Machine-learning estimates, not calculations

## magnesium(0001)/gallium phosphate (0001) junction
ML-r²SCAN+rVV10 results
remark: this method failed a lab check: work of separation
work of separation per unit area: 2.22 J/m^2

## tantalum diarsenide (20-1)/Pt2Si3(0001) junction
ML-r²SCAN+rVV10 results
work of separation per unit area: 1.9 J/m^2

## P42/mnm TaO2(100) on Pbca HfO2(001)
ML-r²SCAN+rVV10 results
remark: this method failed a lab check: work of separation
work of separation per unit area: 2.06 J/m^2

## Ru5Si3(010)/Co2FeAl(111) junction
ML-r²SCAN+rVV10 results
work of separation per unit area: 4.27 J/m^2

## titanium disilicide (010) (Fddd)/LaPd3(100) junction
ML-r²SCAN+rVV10 results
work of separation per unit area: 3.69 J/m^2

## hafnium ditelluride (0001)/lithium(100) junction
ML-r²SCAN+rVV10 results
work of separation per unit area: 1.28 J/m^2

## potassium aurate (011)/ScAlN2(010) [wurtzite (10-10)] junction
ML-r²SCAN+rVV10 results
work of separation per unit area: 1.04 J/m^2

## zinc silicon arsenide (101)/copper indium sulfide (101) junction
ML-r²SCAN+rVV10 results
work of separation per unit area: 0.91 J/m^2

## TaRu(101)/Li2AgSb(100) junction
ML-r²SCAN+rVV10 results
remark: this method failed a lab check: work of separation
work of separation per unit area: 2.14 J/m^2

## Hf3Te2(001)/NbPd3(001) junction
ML-r²SCAN+rVV10 results
work of separation per unit area: 1.48 J/m^2

## Zr5Ge3(10-10)/hafnium(0001) junction
ML-r²SCAN+rVV10 results
work of separation per unit area: 3.77 J/m^2

## ScPt3(110)/titanium(10-10) junction
ML-r²SCAN+rVV10 results
work of separation per unit area: 5.76 J/m^2